Task: estimate the ML-DFT (r2SCAN) result for a Ni₆Y₂O₉(112̄2) slab (P3̄1m).
Answer: ionization energy 4.37 eV

Q: What does ML-DFT (r2SCAN) give for the (100) surface plane of SiCrO(PO₄) (Pna2₁)?
A: The ionization energy is 6.24 eV.

Task: estimate the ML-r2SCAN+rVV10 result for a Ca₂InSbTe₂(112̄0) slab (P6₃mc).
Answer: ionization energy 4.48 eV

Q: What does ML-r2SCAN+rVV10 give for a Na₂HgO₂(110) slab (I4/mmm)?
A: The ionization energy is 4.97 eV.

Q: What does ML-r2SCAN+rVV10 give for a KBr₄(001) slab (P1̄)?
A: The ionization energy is 6.56 eV.

Task: estimate the ML-DFT (r2SCAN) result for an AgBF₄(211) slab (I4̄).
Answer: ionization energy 8.02 eV

Task: estimate the ML-r2SCAN+rVV10 result for a KAgZrS₃(101̄) slab (P2₁/m).
Answer: ionization energy 2.89 eV

Task: estimate the ML-r2SCAN+rVV10 result for the (100) surface of BaNaCuSiSe4 (I-4).
Answer: ionization energy 4.95 eV